Estimated by a model fitted to DFT

When P6/mmm SrPd5(10-10) on Pm-3m RbCaF3(100) is calculated with ML-estimated r2SCAN+rVV10 (remark: this method failed a lab check: work of separation), the work of separation is 0.7 J/m².

When a hexagonal CdSe (10-10)/Ba3V2O8 (01-15) stack is calculated with ML-estimated r2SCAN+rVV10, the work of separation is 0.55 J/m².

When a Ta4AlC3 (0001)/Te2O5 (001) stack is calculated with ML-estimated r2SCAN+rVV10 (remark: this method failed a lab check: work of separation), the work of separation is 3.35 J/m².

We ran ML-estimated r2SCAN+rVV10 on I-42m Cu2ZnGeS4(110) on P-3m1 Hf2N2S(01-11) and found that its work of separation is 0.63 J/m².

We ran ML-estimated r2SCAN+rVV10 on an Os (0001)/Ta2C (0001) stack and found that its work of separation is 6.29 J/m².

When I41/amd Mo2N(001) on Cmcm CaTi2O4(010) is calculated with ML-estimated r2SCAN+rVV10, the work of separation is 2.3 J/m².

When a Ru4Si3 (001)/K (100) stack is calculated with ML-estimated r2SCAN+rVV10, the work of separation is 1.24 J/m².

When a Pt6Si5 (001)/PbTe (111) stack is calculated with ML-estimated r2SCAN+rVV10 (remark: this method failed a lab check: work of separation), the work of separation is 0.91 J/m².

When P6/mmm SrPd5(10-10) on I41/a HfGeO4(001) is calculated with ML-estimated r2SCAN+rVV10 (remark: this method failed a lab check: work of separation), the work of separation is 1.29 J/m².

When a LiTa3O8 (110)/SnO (001) stack is calculated with ML-estimated r2SCAN+rVV10, the work of separation is 0.28 J/m².

We ran ML-estimated r2SCAN+rVV10 on a HfIr3 (111)/LaCuOS (001) stack (remark: this method failed a lab check: work of separation) and found that its work of separation is 2.29 J/m².

We ran ML-estimated r2SCAN+rVV10 on a TmMg (100)/RbF (100) stack (remark: this method failed a lab check: work of separation) and found that its work of separation is 0.55 J/m².

When Sn(100) on LiGaO2(010) (β-NaFeO2 structure) is calculated with ML-estimated r2SCAN+rVV10 (remark: this method failed a lab check: a work of adhesion's change between two substrates), the work of separation is 0.86 J/m².

When a Ca3SnO (110)/BaZnF4 (010) stack is calculated with ML-estimated r2SCAN+rVV10, the work of separation is 0.68 J/m².

When a Zr2InN (0001)/Sr2Ge (001) stack is calculated with ML-estimated r2SCAN+rVV10 (remark: this method failed a lab check: work of separation), the work of separation is 1.69 J/m².

When an Y2BiO2 (001)/CaCl2 (110) stack is calculated with ML-estimated r2SCAN+rVV10 (remark: this method failed a lab check: work of separation), the work of separation is 0.69 J/m².

When a BaTe2 (112)/CdCl2 (0001) stack is calculated with ML-estimated r2SCAN+rVV10, the work of separation is 0.24 J/m².

When a SiC2N4 (100)/CdAs2O6 (10-10) stack is calculated with ML-estimated r2SCAN+rVV10, the work of separation is 1.53 J/m².

When a CdZnTe2 (100) [zincblende (110)]/InAs (100) stack is calculated with ML-estimated r2SCAN+rVV10, the work of separation is 0.72 J/m².

When a NbB2 (0001)/MoGe2 (001) stack is calculated with ML-estimated r2SCAN+rVV10, the work of separation is 4.45 J/m².

When C2/m Ga2O3(100) on R-3m LiRhO2(10-14) is calculated with ML-estimated r2SCAN+rVV10, the work of separation is 2.5 J/m².

When Fd-3m ZrW2(111) on R-3m Bi(01-12) is calculated with ML-estimated r2SCAN+rVV10, the work of separation is 3.25 J/m².

When Cd(0001) on CeO2(110) (fluorite structure) is calculated with ML-estimated r2SCAN+rVV10 (remark: this method failed a lab check: a work of adhesion's change between two substrates), the work of separation is 0.91 J/m².

When a Ru (0001)/HfIr3 (111) stack is calculated with ML-estimated r2SCAN+rVV10, the work of separation is 6.13 J/m².